Surrogate-model predictions

We ran ML-estimated r2SCAN+rVV10 on I4/mmm In(110) on Pnma Sr2Si(010) (remark: this method failed a lab check: work of separation) and found that its separation work is 1.3 J m-2.
When KH(100) grown on Bi2Al4O9(010) is calculated with ML-estimated r2SCAN+rVV10, the separation work is 0.4 J m-2.
When F-43m NbFeSb(110) on P31c Ge3N4(10-10) is calculated with ML-estimated r2SCAN+rVV10, the separation work is 2.9 J m-2.
We ran ML-estimated r2SCAN+rVV10 on ZrTe3(001) grown on Cu3Sn(021) and found that its separation work is 0.7 J m-2.
We ran ML-estimated r2SCAN+rVV10 on Ni3Sn4(20-1) grown on AlB2-type YSi2(11-20) and found that its separation work is 2 J m-2.
We ran ML-estimated r2SCAN+rVV10 on Cmmm Ta5B6(010) on Fm-3m Al(100) and found that its separation work is 3.6 J m-2.
We ran ML-estimated r2SCAN+rVV10 on ScSb(100) grown on As2Se3(010) (remark: this method failed a lab check: work of separation) and found that its separation work is 0.5 J m-2.
When BaCu4S3(010) grown on cubic ZnS(111)A is calculated with ML-estimated r2SCAN+rVV10, the separation work is 0.6 J m-2.
We ran ML-estimated r2SCAN+rVV10 on Pm-3m YB6(111) on P63/mmc La(0001) and found that its separation work is 2.2 J m-2.
When Ti(0001) grown on Li2S(111) is calculated with ML-estimated r2SCAN+rVV10 (remark: this method failed a lab check: work of separation), the separation work is 0.9 J m-2.
When P4/mbm Ta3B2(100) on P63/mmc Zn(0001) is calculated with ML-estimated r2SCAN+rVV10, the separation work is 3.1 J m-2.
When NbPd3(101) grown on HfSi2(001) is calculated with ML-estimated r2SCAN+rVV10, the separation work is 3.8 J m-2.
When P6/mmm YSi2(10-11) on P-3m1 Ti2O(10-10) is calculated with ML-estimated r2SCAN+rVV10, the separation work is 3.3 J m-2.
We ran ML-estimated r2SCAN+rVV10 on Fm-3m RbI(110) on I41/a CaMoO4(112) and found that its separation work is 0.5 J m-2.
We ran ML-estimated r2SCAN+rVV10 on AgAlSe2(101) grown on ZnSe2(110) and found that its separation work is 0.6 J m-2.
We ran ML-estimated r2SCAN+rVV10 on P3112 V6C5(0001) on P41212 SiO2(101) (remark: this method failed a lab check: work of separation) and found that its separation work is 2.9 J m-2.
We ran ML-estimated r2SCAN+rVV10 on P6/mmm TaB2(10-11) on R-3m KLaO2(0001) (remark: this method failed a lab check: work of separation) and found that its separation work is 0.4 J m-2.
We ran ML-estimated r2SCAN+rVV10 on NiPS3(001) grown on Mg3Nb6O11(0001) and found that its separation work is 1.1 J m-2.
We ran ML-estimated r2SCAN+rVV10 on hexagonal MoTe2(0001) grown on YPtSb(110) and found that its separation work is 0.6 J m-2.
We ran ML-estimated r2SCAN+rVV10 on ScPd3(111) grown on BeSiN2(100) (remark: this method failed a lab check: work of separation) and found that its separation work is 3 J m-2.
When Tl(0001) in contact with MoC(10−10) is calculated with ML-estimated r2SCAN+rVV10 (remark: this method has passed no lab check, and failed one on pairs that react), the ideal work of separation (W_sep) is 1.6 J m-2.
We ran ML-estimated r2SCAN+rVV10 on Nb(100) grown on Pd3S(111) and found that its separation work is 4.8 J m-2.
When YCo5(0001) grown on tetragonal MoO2(100) is calculated with ML-estimated r2SCAN+rVV10, the separation work is 2.2 J m-2.
We ran ML-estimated r2SCAN+rVV10 on LaMg2(100) grown on LaMg3(111) and found that its separation work is 1.6 J m-2.
We ran ML-estimated r2SCAN+rVV10 on P-3m1 Tm2O2S(0001) on Pnma LaGaO3(110) and found that its separation work is 1.1 J m-2.
When Ti3InN(110) grown on FeNi3(110) is calculated with ML-estimated r2SCAN+rVV10, the separation work is 4.5 J m-2.
When ThSe(100) grown on LaPb3(110) is calculated with ML-estimated r2SCAN+rVV10, the separation work is 1 J m-2.
We ran ML-estimated r2SCAN+rVV10 on Ta(111) grown on ScNi2(111) and found that its separation work is 5.5 J m-2.
We ran ML-estimated r2SCAN+rVV10 on Ti2AlN(0001) grown on Ir3Si4(100) and found that its separation work is 4.6 J m-2.
We ran ML-estimated r2SCAN+rVV10 on ScRh3(110) grown on Zn(0001) and found that its separation work is 3.7 J m-2.
When P-62m Yb3Si5(10-11) on I41md NbP(101) is calculated with ML-estimated r2SCAN+rVV10, the separation work is 2.4 J m-2.
When Ta2C(0001) grown on PtSn(10-10) is calculated with ML-estimated r2SCAN+rVV10, the separation work is 3.3 J m-2.